compound, symmetry, case, method, remark, result
amorphous Si45Sb19Te36, -, -, ML-r2SCAN+D3, a learned potential made the glass, ΔE_form 0.0 eV atom⁻¹
trigonal KBa2FeGe2O8, #164, -, ML-r2SCAN+U, -, mh* 4 m_0
amorphous indium-tellurium (33 at.% In and 67 at.% Te), -, -, ML-r2SCAN with HSE06's shift, a learned potential made the glass; this method failed a lab check, estimated Tauc-plot optical bandgap 0.9 eV
orthorhombic Lu2Rh9Al, #65, (112) surface, ML-DFT-r2SCAN, -, γ_surf 2.0 J/m2